Surrogate-model predictions (not first-principles results):

1L-SnS2 on an Ag(100) electrode by ML-r²SCAN+rVV10 with HSE06 band edges (remark: this method failed a lab check) => n-SBH 0.15 eV
MnAu6Zn2 (C2/m) by ML-r²SCAN => plasma energy 5.94 eV
amorphous Sn66Si19Ni15 oxide by ML-r²SCAN+rVV10 (remark: a learned potential made the glass) => energy of formation from the elements -1.94 eV per atom
AlP0.875Sb0.125/Si0.09375Ge0.90625 on GaAs(110) by ML-HSE06 + SOC (remark: this method failed a lab check) => CBO (second layer relative to the first layer) 0.24 eV
Be15 Co1 O44 Si8 Ti9 (No. 65) by ML-r²SCAN+U => shear modulus μ 115 GPa
In0.6875Al0.3125As/Hg0.5Mg0.5S0.5625Se0.4375 heterostructure on a (110) InAs substrate by ML-HSE06 + SOC (remark: this method failed a lab check) => CBO (second layer relative to the first layer) -0.16 eV
C12H17NO4 (No. 149), temperature: 300 K by ML-r²SCAN+U => isotope-pure lattice thermal conductivity (LTC) 1.44 W m-1 K-1
cesium protactinium chloride CsPaCl14 (No. 1) by ML-r²SCAN+rVV10 => bulk modulus K 9.7 GPa
CaHf0.25Ti0.75O3/KTa0.75Sb0.25O3 heterostructure on a (001) SrTiO3 substrate by an ML model of a dielectric-dependent hybrid + SOC (remark: this method failed a lab check) => VBO (first layer relative to the second layer) 0.42 eV
Ag2Al2Se3S (C2), Ti on Se's site, in the growth that favours it most by ML-r²SCAN with HSE06 band edges (remark: further charges may be stable) => formation energy for E_F in the middle of the band gap 3.79 eV
amorphous B35N40H15Ta10 at 1.580 g/cm³ by ML-r²SCAN+rVV10 (remark: a learned potential made the glass) => E 84 GPa
La5Ir2Au (I4/mcm), La and Au on each other's sites, charge: 0 by ML-r²SCAN => antisite pair formation energy (nearby sites) 1.96 eV
Ni12 Sc1 Si2 Ta1 (No. 166) by ML-OFR2 => predicted band-gap energy 0.00 eV
amorphous AlSiLuON (21.1 at.% Al, 10.8 at.% Si, 9.5 at.% Lu, 41 at.% O and 17.6 at.% N) by ML-r²SCAN (remark: a learned potential made the glass) => static relative permittivity 10.1
Sc2CoNiGa4 (Amm2) by ML-r²SCAN => shear modulus μ 58 GPa
GaAs0.75Sb0.25/Si0.78125Ge0.21875 on Si(001) by ML-HSE06 + SOC (remark: this method failed a lab check) => CBO (second layer relative to the first layer) -0.28 eV
largely disordered Lu3Pd gate electrode on HfO2, with 7 O/nm² at the interface by ML-r²SCAN (remark: a learned potential made the glass) => unrelaxed interfacial separation energy per unit area 4.25 J m⁻²
Ca3 K4 Na1 Nb2 Np1 O13 (No. 167) by ML-r²SCAN => CBM effective mass 15.1 m₀
intermetallic Pt6AuIn2 (No. 12) by ML-r²SCAN => predicted band-gap energy 0.00 eV
Nd2Zr3N3 (P4/n), (100) surface by an ML model of the study of adsorption in HSE06 (starting from r²SCAN's structures) => HSE06 adsorption energy of OH -2.60 eV
interface between VB and Cd2SeTe(110) by ML-r²SCAN with HSE06 band edges (remark: this method failed a lab check) => n-SBH -0.33 eV
MgZrP2 (P63/mmc) by ML-r²SCAN => shear modulus μ 55 GPa
La2 Si1 Sn4 Y1 (No. 6) by ML-r²SCAN+rVV10 => plasma energy 3.04 eV
Y2SnTe4 (C2/m) by ML-r²SCAN => shear modulus μ 17.4 GPa
AgMg(110) on top of CrB-type VB(111) by ML-r²SCAN+rVV10 (remark: this method failed a lab check) => work of interfacial separation per unit area 2.59 J m⁻²
nickel beryllium silicide Ni3BeSi4 (No. 166), (0001) slab by ML-r²SCAN => electron work function 4.76 eV
sodium strontium bromide Na2SrBr4 (No. 55) by ML-r²SCAN+rVV10 => CBM effective mass 0.36 m₀
As1 Ni1 O4 Rb1 (No. 63) by ML-r²SCAN+U and HSE06 => static relative permittivity 7.5
Ga(010) on CeO2(111) (fluorite structure) by ML-r²SCAN+rVV10 (remark: this method failed a lab check) => work of interfacial separation per unit area 1.21 J m⁻²
BeTe(110) with an AlSb(110) overlayer by ML-r²SCAN+rVV10 (remark: this method failed a lab check) => interface separation energy 0.81 J m⁻²
Si0.5Ge0.5/Ge heterostructure on a (001) Si0.25Ge0.75 substrate by ML-HSE06 + SOC (remark: this method failed a lab check) => CBO (second layer relative to the first layer) 0.29 eV
amorphous As-Ge-Te-Ga-Se (29 at.% Ge, 28 at.% Te, 8 at.% Ga and 4 at.% Se, balance As) by an ML model of a learned potential => mass density ρ_m 5.08 g cm⁻³